Estimates, from a fitted model

Columns: ML-estimated forbidden gap [eV]; ML-estimated enthalpy of formation from the elements [eV/atom]; ML-estimated melting point [K]
TbCu₂.₉₆Ag₀.₀₄Te₃ | 0.40 -0.66 1306
K₂SrTeBr₈ | 2.59 -1.43 772
RbGaBr₄ | 4.54 -1.45 583
Sr₃Sb₁.₀₆C₀.₀₄₈₅N₀.₉₂₁₅O₀.₀₅ | 1.13 -1.12 1711
Li₃CaMnC₃ | 1.20 -0.16 1291
Li0.78CoTe0.2O1.8 (R-3m) | 2.44 -1.62 1463
CoBr₃ | 1.76 -0.59 503
CoHg₃C₆S₆N₆Cl₂ | 2.99 0.10 558